- Nb7Cr2B5N4 in C2/m: ML-DFT-r2SCAN compression modulus 278 GPa
- Na2Mo6Se3S3 in C2: ML-r2SCAN+rVV10 compression modulus 46.5 GPa
- Ce2Ni2Mo in Immm: ML-DFT-r2SCAN compression modulus 98 GPa
- BaPdInGa in Imm2: ML-DFT-r2SCAN compression modulus 47.1 GPa